crystal & functional & remark & electron barrier from the first layer into the second [eV] \\
\hline
InAs$_{1-x}$P$_{x}$ (x = 0.875)/GaAs$_{1-x}$Sb$_{x}$ (x = 0.375), (001) orientation, at the in-plane lattice constant of GaSb & ML-HSE06 + spin-orbit coupling & this method failed a lab check & -0.1 \\
GaSb/In0.875Ga0.125P on GaSb(110) & ML-HSE06 + spin-orbit coupling & this method failed a lab check & -0.7 \\
AlAs$_{1-x}$Sb$_{x}$ (x = 0.6875)/In$_{0.25}$Al$_{0.75}$As$_{0.875}$Sb$_{0.125}$, (110) orientation, at the in-plane lattice constant of GaAs & ML-HSE06 + spin-orbit coupling & this method failed a lab check & 0.2 \\
Ge/MgS0.8125Se0.1875 on AlP0.8125Sb0.1875(110) & ML-HSE06 + spin-orbit coupling & this method failed a lab check & 0.4 \\
AlAs/In0.3125Al0.6875As0.625Sb0.375 on GaAs(001) & ML-HSE06 + spin-orbit coupling & this method failed a lab check & 0.0 \\
InAs/Al$_{x}$Ga$_{1-x}$Sb (x = 0.5625), (001) orientation, at the in-plane lattice constant of InAs$_{0.25}$P$_{0.75}$ & ML-HSE06 + spin-orbit coupling & this method failed a lab check & 1.1 \\
Si$_{1-x}$Ge$_{x}$ (x = 0.75)/Si$_{1-x}$Sn$_{x}$ (x = 0.09375), (001) orientation, at the in-plane lattice constant of Si$_{0.5625}$Ge$_{0.4375}$ & ML-HSE06 + spin-orbit coupling & this method failed a lab check & -0.3 \\
InAs/In$_{0.6875}$Ga$_{0.3125}$As$_{0.5}$P$_{0.5}$, (110) orientation, at the in-plane lattice constant of In$_{0.4375}$Ga$_{0.5625}$As & ML-HSE06 + spin-orbit coupling & this method failed a lab check & 0.2 \\
In0.375Al0.25Ga0.375As0.375Sb0.625/In0.6875Al0.0625Ga0.25As0.75P0.25 on InP(001) & ML-HSE06 + spin-orbit coupling & this method failed a lab check & -0.6 \\
In0.25Ga0.75As/In0.5Ga0.5As0.625P0.375 on InP(001) & ML-HSE06 + spin-orbit coupling & this method failed a lab check & 0.1 \\
In0.875Ga0.125As/In0.625Al0.3125Ga0.0625As0.5P0.5 on InP(001) & ML-HSE06 + spin-orbit coupling & this method failed a lab check & 0.6 \\
In$_{0.0625}$Al$_{0.9375}$As$_{0.3125}$P$_{0.6875}$/Al$_{x}$Ga$_{1-x}$Sb (x = 0.5), (001) orientation, at the in-plane lattice constant of Al$_{0.1875}$Ga$_{0.8125}$Sb & ML-HSE06 + spin-orbit coupling & this method failed a lab check & 0.8 \\
In$_{x}$Al$_{1-x}$P (x = 0.1875)/Al$_{0.25}$Ga$_{0.75}$As$_{0.625}$Sb$_{0.375}$, (001) orientation, at the in-plane lattice constant of InP & ML-HSE06 + spin-orbit coupling & this method failed a lab check & 0.2 \\
InAs$_{1-x}$P$_{x}$ (x = 0.875)/In$_{x}$Ga$_{1-x}$Sb (x = 0.125), (110) orientation, at the in-plane lattice constant of In$_{0.625}$Ga$_{0.375}$As$_{0.4375}$P$_{0.5625}$ & ML-HSE06 + spin-orbit coupling & this method failed a lab check & 0.2 \\
In0.9375Ga0.0625P/AlAs0.6875P0.3125 on AlAs(001) & ML-HSE06 + spin-orbit coupling & this method failed a lab check & 0.2 \\
Zn$_{x}$Cd$_{1-x}$Se (x = 0.0625)/ZnSe, (001) orientation, at the in-plane lattice constant of ZnS$_{0.3125}$Te$_{0.6875}$ & ML-HSE06 + spin-orbit coupling & this method failed a lab check & 0.7 \\